Machine-learning estimates, not calculations

Task: estimate the estimated r2SCAN result for gold hopping via vacancies in SiC (P63mc) (4H, on Si's site, paired with a vacancy of Si, charge +1).
Answer: migration energy 4.38 eV

Task: estimate the estimated r2SCAN result for the interstitial Br atom in charge state 0 in C (diamond-cubic).
Answer: diffusion barrier 5.1 eV